Surrogate-model predictions

[ML-predicted r2SCAN+rVV10] P6222 TaGe2(10-10) on Pm-3m TmAu(110): separation work = 2.83 J m⁻²
[ML-predicted r2SCAN+rVV10] P6/mmm NbAu2(10-10) on I4/mmm Bi2O2Te(112) (remark: this method failed a lab check: work of separation): separation work = 3 J m⁻²
[ML-predicted r2SCAN+rVV10] cubic Mo3Ga (100) on top of cubic La (111): separation work = 3.21 J m⁻²
[ML-predicted r2SCAN+rVV10] R-3m CuRhO2(10-14) on P21/c Sr2B2O5(001): separation work = 0.59 J m⁻²
[ML-predicted r2SCAN+rVV10] orthorhombic YGe3 (001) on top of hexagonal YGa2 (0001): separation work = 2.85 J m⁻²
[ML-predicted r2SCAN+rVV10] rhombohedral Bi3Se4 (0001) on top of cubic MgAg (100): separation work = 1.81 J m⁻²
[ML-predicted r2SCAN+rVV10] La (001)/KTaO3 (110) interface (remark: this method failed a lab check: a work of adhesion's change between two substrates): ideal work of separation (W_sep) = 1.74 J m⁻²
[ML-predicted r2SCAN+rVV10] orthorhombic Cu3Ge (001) on top of hexagonal MoC (11-20): separation work = 3.24 J m⁻²
[ML-predicted r2SCAN+rVV10] cubic VTc (111) on top of cubic TaN (100): separation work = 3.73 J m⁻²
[ML-predicted r2SCAN+rVV10] Im-3m V(110) on Fm-3m SrO(100) (remark: this method failed a lab check: work of separation): separation work = 1.2 J m⁻²
[ML-predicted r2SCAN+rVV10] orthorhombic NiSb2 (010) on top of triclinic HfZrO4 (001) [baddeleyite (001)] (remark: this method failed a lab check: work of separation): separation work = 0.6 J m⁻²
[ML-predicted r2SCAN+rVV10] hexagonal VP (10-10) on top of orthorhombic TaB (001): separation work = 3.12 J m⁻²
[ML-predicted r2SCAN+rVV10] hexagonal Y5Ge3 (0001) on top of tetragonal Ta2Si (112): separation work = 2.88 J m⁻²
[ML-predicted r2SCAN+rVV10] Al(111) on Ti-ended Ti2AlN(0001) (211 MAX structure) (remark: this method has passed no lab check, and failed one on pairs that react): ideal work of separation (W_sep) = 3.99 J m⁻²
[ML-predicted r2SCAN+rVV10] tetragonal Mo2B (001) on top of hexagonal Zr (0001): separation work = 4.7 J m⁻²
[ML-predicted r2SCAN+rVV10] Pnma ZrGe(110) on Pm-3m YMg(100): separation work = 2.48 J m⁻²
[ML-predicted r2SCAN+rVV10] cubic Ta3Al2C (110) on top of cubic SiGe (110) (remark: this method failed a lab check: work of separation): separation work = 3.02 J m⁻²
[ML-predicted r2SCAN+rVV10] cubic Pt (100) on top of triclinic CaGe2O5 (100) (remark: this method failed a lab check: work of separation): separation work = 1.23 J m⁻²
[ML-predicted r2SCAN+rVV10] Pm-3m YbIn(100) on R-3m MoB2(10-11): separation work = 2.99 J m⁻²
[ML-predicted r2SCAN+rVV10] cubic Li (110) on top of tetragonal LaCuOS (101) (remark: this method failed a lab check: work of separation): separation work = 1.27 J m⁻²
[ML-predicted r2SCAN+rVV10] Pbam Ru5Si3(100) on Pnma SrCaSi(001) (remark: this method failed a lab check: work of separation): separation work = 2.69 J m⁻²
[ML-predicted r2SCAN+rVV10] La (111)/NbSi2 (0001) interface (remark: this method has passed no lab check, and failed one on pairs that react): ideal work of separation (W_sep) = 2.87 J m⁻²
[ML-predicted r2SCAN+rVV10] cubic Ni3Ge (110) on top of SiO2 (110) [I-42d] (remark: this method failed a lab check: work of separation): separation work = 1.87 J m⁻²
[ML-predicted r2SCAN+rVV10] P63/mmc LiO(10-12) on Fm-3m PbS(100): separation work = 0.9 J m⁻²